In<sub>3</sub>SSe<sub>3</sub> in R-3 | ML-r²SCAN+rVV10 | negative ratio of transverse to axial strain: 0.277
Y2Zn2In in Cmmm | ML-DFT (r2SCAN) | negative ratio of transverse to axial strain: 0.265
Y<sub>3</sub>Zn<sub>9</sub>In<sub>2</sub> in Immm | ML-DFT (r2SCAN) | negative ratio of transverse to axial strain: 0.255
Ga<sub>2</sub>Ag<sub>4</sub>Pd<sub>3</sub>PbO<sub>13</sub> in P-1 | ML-DFT (r2SCAN) | negative ratio of transverse to axial strain: 0.381
Be8Ni9Cr13Sn2O40 in P-1 | ML-DFT (r2SCAN) | negative ratio of transverse to axial strain: 0.290
Mn<sub>2</sub>Ga<sub>2</sub>Si<sub>4</sub>Ir<sub>2</sub>Pt<sub>5</sub>Rh<sub>2</sub> in R3m | ML-DFT (r2SCAN) | negative ratio of transverse to axial strain: 0.353
YMg<sub>3</sub>Ga<sub>2</sub> in P6<sub>3</sub>/mmc | ML-DFT (r2SCAN) | negative ratio of transverse to axial strain: 0.267
Fe15C in Pbam | ML-DFT (r2SCAN) | negative ratio of transverse to axial strain: 0.321
Ca<sub>6</sub>InSi<sub>2</sub>Au<sub>8</sub> in C2 | ML-DFT (r2SCAN) | negative ratio of transverse to axial strain: 0.331
zirconium cobalt hydride in Cmcm | ML-DFT (r2SCAN) | negative ratio of transverse to axial strain: 0.263
Co<sub>2</sub>Ni<sub>3</sub> in R-3m | ML-DFT (r2SCAN) | negative ratio of transverse to axial strain: 0.298
LaTaC2 in Cm | ML-DFT (r2SCAN) | negative ratio of transverse to axial strain: 0.265
LaAu<sub>4</sub>Si<sub>2</sub> in Cmmm | ML-DFT (r2SCAN) | negative ratio of transverse to axial strain: 0.360
SrMg<sub>2</sub>Ga<sub>2</sub> in I4/mmm | ML-DFT (r2SCAN) | negative ratio of transverse to axial strain: 0.220
Al<sub>3</sub>Zr<sub>2</sub>Pt<sub>2</sub> in C2/m | ML-DFT (r2SCAN) | negative ratio of transverse to axial strain: 0.279
Li6ZnCd2S6 in Imm2 | ML-DFT (r2SCAN) | negative ratio of transverse to axial strain: 0.288